Estimated by a model fitted to DFT

ML-estimated r2SCAN+rVV10 predicts that P63/mmc AlTi4N3(0001) on Pm-3m TbHg(111) has a work of interfacial separation of 3.13 J/m^2. ML-estimated r2SCAN+rVV10 predicts that CrB(111) grown on BaZnOS(010) (remark: this method failed a lab check: work of separation) has a work of interfacial separation of 0.93 J/m^2.